compound & functional & remark & result \\
\hline
film of BaSrTi$_2$O$_6$(100) [I4mm] [perovskite (110)] on KYS$_2$(0001) [R$\bar{3}$m] & ML-r2SCAN+rVV10 with HSE06 band edges & - & valence-band edge of BaSrTi$_2$O$_6$ above that of KYS$_2$ -2.90 eV \\
film of Bi$_2$MoO$_6$(110) [Pca2$_1$] on SrAu$_2$O$_4$(101) [I4$_1$/a] & ML-r2SCAN+rVV10 with HSE06 band edges & - & valence-band edge of Bi$_2$MoO$_6$ above that of SrAu$_2$O$_4$ -0.48 eV \\
film of YPtSb(110) [F$\bar{4}$3m] on NaHF$_2$(11$\bar{2}$0) [R$\bar{3}$m] & ML-r2SCAN+rVV10 with HSE06 band edges & - & valence-band edge of YPtSb above that of NaHF$_2$ 7.04 eV \\
F-43m InSb(110) on Fddd Ag2SO4(011) & ML-r2SCAN+rVV10 with HSE06 band edges & - & valence-band edge of InSb above that of Ag$_2$SO$_4$ 2.12 eV \\
film of BeS(111)A [F$\bar{4}$3m] on ZrSe$_2$(0001) [P$\bar{3}$m1] & ML-r2SCAN+rVV10 with HSE06 band edges & - & valence-band edge of BeS above that of ZrSe$_2$ -0.21 eV \\
Fm-3m CdF2(111) on Cmcm MgTi2O5(001) & ML-r2SCAN+rVV10 with HSE06 band edges & - & valence-band edge of CdF$_2$ above that of MgTi$_2$O$_5$ -2.16 eV \\
film of K$_3$Sb(0001) [P6$_3$/mmc] on Tm$_2$O$_2$S(0001) [P$\bar{3}$m1] & ML-r2SCAN+rVV10 with HSE06 band edges & 4f levels left out & valence-band edge of K$_3$Sb above that of Tm$_2$O$_2$S 3.20 eV \\
film of AgScO$_2$(11$\bar{2}$0) [R$\bar{3}$m] on CuAlTe$_2$(001) [I$\bar{4}$2d] & ML-r2SCAN+rVV10 with HSE06 band edges & - & valence-band edge of AgScO$_2$ above that of CuAlTe$_2$ -0.85 eV \\